Compound  Space group  System  Method  Remark  Result
Ca2MoO4(TeO3)  P21  O vacancy, in the growth that favours it most  ML-r2SCAN with HSE06 band edges  further charges may be stable  formation energy with Fermi level in mid gap 1.30 eV
zirconium(IV) silicate  I4<sub>1</sub>/a, No. 88  Zr vacancy (V<sub>Zr</sub>), in the growth that favours it most  ML-r2SCAN with HSE06 band edges  further charges may be stable  formation energy with Fermi level in mid gap 3.97 eV
In(NO3)3  Cc  C on N's site, in the growth that favours it most  ML-r2SCAN with HSE06 band edges  further charges may be stable  formation energy with Fermi level in mid gap 1.68 eV
BaCaSn  Pnma, No. 62  Ca antisite on the Ba site (Ca<sub>Ba</sub>), in the growth that favours it most  ML-r2SCAN with HSE06 band edges  further charges may be stable  formation energy with Fermi level in mid gap 0.08 eV
In<sub>4</sub>O<sub>12</sub>Sn<sub>3</sub>  P-1, No. 2  interstitial H atom (H<sub>i</sub>)  an ML model of the study of a defect (r2SCAN, against HSE06's band edges)  further charges may be stable  defect's formation energy in mid-gap, under the growth that favours it -0.87 eV
B<sub>2</sub>BaO<sub>6</sub>Pb  R-3, No. 148  F on the O site (F<sub>O</sub>), in the growth that favours it most  ML-r2SCAN+rVV10 with HSE06 band edges  further charges may be stable  formation energy with Fermi level in mid gap 0.53 eV
GaSb  F-43m  Sn on Ga's site, in the growth that favours it most  ML-r2SCAN+rVV10 with HSE06 band edges  further charges may be stable  formation energy with Fermi level in mid gap 0.51 eV
sodalite-type Mg<sub>4</sub>N<sub>12</sub>P<sub>6</sub>S  -  C on the N site (C<sub>N</sub>), in the growth that favours it most  ML-r2SCAN with HSE06 band edges  further charges may be stable  formation energy with Fermi level in mid gap 1.90 eV
AlAs<sub>4</sub>Ga<sub>2</sub>In  I-42m, No. 121  interstitial H atom (H<sub>i</sub>)  an ML model of the study of a defect (r2SCAN+rVV10, against HSE06's band edges)  further charges may be stable  defect's formation energy in mid-gap, under the growth that favours it 2.01 eV
PtSbSc  F-43m, No. 216  Ge on the Sb site (Ge<sub>Sb</sub>), in the growth that favours it most  ML-r2SCAN with HSE06 band edges  further charges may be stable  formation energy with Fermi level in mid gap -0.39 eV
As<sub>2</sub>BaCd<sub>2</sub>  P-3m1, No. 164  La on the Ba site (La<sub>Ba</sub>)  an ML model of the study of a defect (r2SCAN, against HSE06's band edges)  further charges may be stable  defect's formation energy in mid-gap, under the growth that favours it -0.09 eV
As<sub>2</sub>BaGe<sub>2</sub>  P4<sub>2</sub>mc, No. 105  C on the As site (C<sub>As</sub>), in the growth that favours it most  ML-r2SCAN+rVV10 with HSE06 band edges  further charges may be stable  formation energy with Fermi level in mid gap 2.70 eV
CuRhSe<sub>2</sub>  R-3m, No. 166  Sb on the Se site (Sb<sub>Se</sub>), in the growth that favours it most  ML-r2SCAN with HSE06 band edges  further charges may be stable  formation energy with Fermi level in mid gap 1.30 eV
Cr<sub>2</sub>NdO<sub>8</sub>Rb  Pbcn, No. 60  Nd antisite on the Rb site (Nd<sub>Rb</sub>), in the growth that favours it most  ML-r2SCAN with HSE06 band edges  further charges may be stable  formation energy with Fermi level in mid gap 0.04 eV
pyrochlore indium pyrosilicate  -  interstitial H atom (H<sub>i</sub>)  an ML model of the study of a defect (r2SCAN, against HSE06's band edges)  further charges may be stable  defect's formation energy in mid-gap, under the growth that favours it 0.65 eV
Mg<sub>5</sub>SeTe<sub>4</sub>  P3m1, No. 156  N on the Se site (N<sub>Se</sub>), in the growth that favours it most  ML-r2SCAN+rVV10 with HSE06 band edges  further charges may be stable  formation energy with Fermi level in mid gap 1.29 eV
O<sub>12</sub>WY<sub>6</sub>  R-3, No. 148  W self-interstitial (W<sub>i</sub>), in the growth that favours it most  ML-r2SCAN with HSE06 band edges  further charges may be stable  formation energy with Fermi level in mid gap 0.53 eV
Sr3PtTi2O9  P-3c1  Hg on Sr's site  an ML model of the study of a defect (r2SCAN, against HSE06's band edges, with one trapped carrier's self-interaction removed)  further charges may be stable  defect's formation energy in mid-gap, under the growth that favours it 1.73 eV
Bi2W3O12  P21/c  interstitial H  an ML model of the study of a defect (r2SCAN, against HSE06's band edges)  further charges may be stable  defect's formation energy in mid-gap, under the growth that favours it -0.13 eV
PtS  P42/m  interstitial Cu  an ML model of the study of a defect (r2SCAN, against HSE06's band edges)  further charges may be stable  defect's formation energy in mid-gap, under the growth that favours it 1.15 eV
orthopyroxene zinc metasilicate  -  Cl on the O site (Cl<sub>O</sub>)  an ML model of the study of a defect (r2SCAN, against HSE06's band edges)  further charges may be stable  defect's formation energy in mid-gap, under the growth that favours it 1.15 eV
GaO<sub>6</sub>Sb<sub>3</sub>  P-1, No. 2  Sb antisite on the Ga site (Sb<sub>Ga</sub>), in the growth that favours it most  ML-r2SCAN with HSE06 band edges  further charges may be stable  formation energy with Fermi level in mid gap 1.09 eV
chalcopyrite MgSb<sub>2</sub>Sn  -  Sb antisite on the Sn site (Sb<sub>Sn</sub>), in the growth that favours it most  ML-r2SCAN with HSE06 band edges  further charges may be stable  formation energy with Fermi level in mid gap 0.78 eV
MgO<sub>3</sub>Sn<sub>2</sub>  Pnma, No. 62  interstitial H atom (H<sub>i</sub>), in the growth that favours it most  ML-r2SCAN with HSE06 band edges  further charges may be stable  formation energy with Fermi level in mid gap 1.53 eV
PSScSe<sub>3</sub>  P-1, No. 2  N on the Se site (N<sub>Se</sub>), in the growth that favours it most  ML-r2SCAN+rVV10 with HSE06 band edges  further charges may be stable  formation energy with Fermi level in mid gap 1.40 eV
Ba<sub>3</sub>CuO<sub>4</sub>  Pm-3m, No. 221  interstitial H atom (H<sub>i</sub>)  an ML model of the study of a defect (r2SCAN, against HSE06's band edges)  further charges may be stable  defect's formation energy in mid-gap, under the growth that favours it 0.37 eV
AgCd<sub>2</sub>InS<sub>4</sub>  I-42m, No. 121  Sr on the Ag site (Sr<sub>Ag</sub>), in the growth that favours it most  ML-r2SCAN+rVV10 with HSE06 band edges  further charges may be stable  formation energy with Fermi level in mid gap 1.01 eV
Se<sub>5</sub>V<sub>2</sub>  Pnma, No. 62  Cr on the vanadium site (Cr<sub>V</sub>)  an ML model of the study of a defect (r2SCAN+rVV10, against HSE06's band edges)  further charges may be stable  defect's formation energy in mid-gap, under the growth that favours it 0.65 eV
BaPbSe<sub>3</sub>Sn  P2<sub>1</sub>/m, No. 11  Ge on the Sn site (Ge<sub>Sn</sub>), in the growth that favours it most  ML-r2SCAN+rVV10 with HSE06 band edges  further charges may be stable  formation energy with Fermi level in mid gap 0.08 eV
erbium oxide fluoride  Pnma, No. 62  S on the F site (S<sub>F</sub>)  an ML model of the study of a defect (r2SCAN, against HSE06's band edges)  further charges may be stable  defect's formation energy in mid-gap, under the growth that favours it 2.02 eV
gallium sesquiselenide  Cc, No. 9  N on the Se site (N<sub>Se</sub>), in the growth that favours it most  ML-r2SCAN with HSE06 band edges  further charges may be stable  formation energy with Fermi level in mid gap 1.62 eV
AlMnSi  I4mm, No. 107  Ge on the Si site (Ge<sub>Si</sub>), in the growth that favours it most  ML-r2SCAN with HSE06 band edges  further charges may be stable  formation energy with Fermi level in mid gap 0.39 eV